Learned estimates of DFT results for real and hypothetical materials (not first-principles results):

We ran ML-r2SCAN on PtAu on amorphous ZrO2 (remark: a learned potential made the glass) and found that its unrelaxed work of adhesion is 0.95 J/m².

We ran ML-r2SCAN on crystalline MoPd/amorphous Al$_{2}$O$_{3}$, with 7 interfacial O atoms per nm² (remark: a learned potential made the glass) and found that its unrelaxed work of adhesion is 1.72 J/m².

We ran ML-r2SCAN on crystalline MnTiC2 on amorphous HfO2 with 7 O/nm² between them (remark: a learned potential made the glass) and found that its unrelaxed work of adhesion is 3.07 J/m².

When AlBa/amorphous SiO$_{2}$ is calculated with ML-r2SCAN (remark: a learned potential made the glass), the unrelaxed work of adhesion is 2.11 J/m².